Estimates from a network trained on simulations for possibly hypothetical materials

1. La2Ru3Zn (space group R-3m): ML-r²SCAN width of the hyperbolic region 0.000 eV
2. GaN₈P₃Zr₁₂ (space group No. 63): ML-r²SCAN width of the hyperbolic region 0.000 eV